| Compound | Symmetry | Method | G [GPa] |
|---|---|---|---|
| tetragonal Cu$_2$MgSnTe$_4$ | I-4 | ML-r2SCAN+rVV10 | 20 |
| orthorhombic O$_{10}$SnV$_2$Zn$_4$ | Pbca | ML-r2SCAN+rVV10 | 48 |
| monoclinic Cl$_6$S$_8$W | Cc | ML-r2SCAN+rVV10 | 6 |
| trigonal MoO$_6$ScW | P-31c | ML-r2SCAN+U | 92 |
| Ba8Zr3Sb4O24 | I4/mmm | ML-r2SCAN | 88 |
| tetragonal MnPd$_2$Zr$_2$ | P4/mbm | ML-r2SCAN | 40 |
| cubic Os$_3$Sn | Pm-3m | ML-LDA | 130 |
| orthorhombic Co$_4$La$_2$PtSi$_5$ | Pmmm | ML-r2SCAN | 83 |